Values estimated by a neural network for real and hypothetical materials (not simulated directly)

ML-r2SCAN+rVV10 shifted to the HSE06 gap gives NaGaSiS4 (P-1) a direct-transition absorption onset at α = 1 × 10⁴ cm⁻¹ of 4.41 eV.
ML-r2SCAN+rVV10 shifted to the HSE06 gap predicts that C₆H₈BKAl₄ (Cmc2₁, orthorhombic) has a direct-transition absorption onset at α = 1 × 10⁴ cm⁻¹ of 4.03 eV.
ML-r2SCAN+rVV10 shifted to the HSE06 gap gives NaAgCaBr4 (Imma) a direct-transition absorption onset at α = 1 × 10⁴ cm⁻¹ of 4.37 eV.
ML-r2SCAN+rVV10 shifted to the HSE06 gap gives Cs₂CaIBr₃ (Immm, orthorhombic) a direct-transition absorption onset at α = 1 × 10⁴ cm⁻¹ of 5.47 eV.
ML-r2SCAN shifted to the HSE06 gap predicts that K₂Cr₂SnSe₆ (C2/m, monoclinic) has a direct-transition absorption onset at α = 1 × 10⁴ cm⁻¹ of 2.15 eV.
ML-r2SCAN shifted to the HSE06 gap predicts that Sb3La6O14 (P1) has a direct-transition absorption onset at α = 1 × 10⁴ cm⁻¹ of 2.53 eV.
ML-r2SCAN+U shifted to the HSE06 gap predicts that K₂LiVCl₆ (Fm3̄m, cubic) has a direct-transition absorption onset at α = 1 × 10⁴ cm⁻¹ of 3.19 eV.
ML-r2SCAN shifted to the HSE06 gap+SOC predicts that Sr₃PoO₄I₂ (Amm2, orthorhombic) has a direct-transition absorption onset at α = 1 × 10⁴ cm⁻¹ of 3.86 eV.